Throughout this document, values are a machine-learned model's estimates of what the named functional would produce, not calculations or measurements. Some random noise has been added.

Checked the estimated r2SCAN segregation energy per atom (most stable interface position minus a position inside the semiconductor) for the Fe_i defect at the buried interface of Nb3Ge-covered SiGe(110) (remark: an idealized interface) and got about -2.4 eV.
For the Ni(001)/SrO-ended cubic perovskite-type SrTiO3(001) stack with Ti impurities at 2.6e14 cm⁻² between the layers (remark: not checked against measurements), the estimated r2SCAN relaxed film-substrate work of separation is about 1.4 J/m².
Within the estimated r2SCAN+rVV10 approximation, the relaxed work of adhesion for an interface holding an amount of O equivalent to 1/2 ML between Pd(001) and NaTaO3(120) (orthorhombic perovskite structure) (remark: this method failed a lab check: a work of adhesion's change between two substrates) takes the value 0.8 J/m2.
If you need the capture energy (drop in energy on adding one neutral interstitial to the neutral cluster) for the Li_i defect bound to a vacancy with one S on neighbouring lattice sites in Si (Fd-3m), estimated HSE06 gives about 1.9 eV.
